Estimates, from a fitted model

For each compound: ML-estimated electronic dielectric constant; ML-estimated Debye temperature [K]; ML-estimated mean atomic volume [Å³]; ML-estimated band gap [eV]
Dy2CF2 = 6.2 370 14.8 1.39
In2FeTe4 = 9.5 170 32 0.92
zinc(II) nitrate (Zn(NO3)2) = 2.63 280 12.0 4.50
K3TlCl6 = 2.68 160 29 3.21
Cs3I2Cl = 2.94 140 44 6.36
TlH = 8.1 110 19.1 2.05
HgFe2S4 = 8.5 220 21 0.80
Sn0.04TePb0.96 = 33.0 170 33 0.26
MnFe2Br8 = 4.68 140 29 2.17
FeNO4 = 3.64 370 12.2 2.57
Ba0.73Sr0.27TiO3 = 5.4 430 12.6 3.37
AlTlS2 = 6.0 200 24 2.74
RbGaTe2 (space group I4/mcm, #140) = 6.0 150 35 1.68
BaNa4CdFe8O16 = 4.42 440 12.6 1.98
IrZnF6 = 2.75 240 12.7 2.28
Cr2PtS4 = 12.2 320 16.8 0.86